Formula	Functional	Remark	Electron barrier [eV]
La<sub>0.7</sub>Sc<sub>0.3</sub>O<sub>1.5</sub> deposited on 1L WS<sub>2</sub>	ML-r2SCAN with hybrid band edges	a learned potential made the glass; this method failed a lab check	3.39
ZrZnO<sub>3</sub> deposited on InGaAs<sub>2</sub>	ML-r2SCAN with hybrid band edges	a learned potential made the glass; this method failed a lab check	1.99
Sc<sub>2</sub>Ge<sub>2</sub>O<sub>7</sub> deposited on GaN	ML-r2SCAN with hybrid band edges	a learned potential made the glass; this method failed a lab check	1.57
Ga<sub>0.7</sub>Nd<sub>0.3</sub>O<sub>1.5</sub> deposited on 4H-SiC	ML-r2SCAN with hybrid band edges	a learned potential made the glass; this method failed a lab check; 4f levels left out	-0.44
Nd<sub>0.7</sub>B<sub>0.3</sub>O<sub>1.09</sub>N<sub>0.27</sub> deposited on InGaSb<sub>2</sub>	ML-r2SCAN with hybrid band edges	a learned potential made the glass; this method failed a lab check; 4f levels left out	2.67
Al<sub>0.6</sub>Ti<sub>0.4</sub>O<sub>1.7</sub> deposited on 1L MoSe<sub>2</sub>	ML-r2SCAN with hybrid band edges	a learned potential made the glass; this method failed a lab check	0.76
ZnO deposited on 1L WS<sub>2</sub>	ML-r2SCAN with hybrid band edges	a learned potential made the glass; this method failed a lab check	0.07
amorphous Al0.8Zr0.2O1.37N0.15 on monolayer MoS2	ML-r2SCAN with hybrid band edges	a learned potential made the glass; this method failed a lab check	2.15
Ga<sub>0.6</sub>Si<sub>0.4</sub>O<sub>1.7</sub> deposited on InP	ML-r2SCAN with hybrid band edges	a learned potential made the glass; this method failed a lab check	1.82
SrO deposited on 4H-SiC	ML-r2SCAN with hybrid band edges	a learned potential made the glass; this method failed a lab check	-0.78
Y<sub>0.8</sub>Al<sub>0.2</sub>O<sub>1.5</sub> deposited on 1L WS<sub>2</sub>	ML-r2SCAN with hybrid band edges	a learned potential made the glass; this method failed a lab check	3.11
Y<sub>0.6</sub>Er<sub>0.4</sub>O<sub>1.5</sub> deposited on 1L MoS<sub>2</sub>	ML-r2SCAN with hybrid band edges	a learned potential made the glass; this method failed a lab check; 4f levels left out	3.41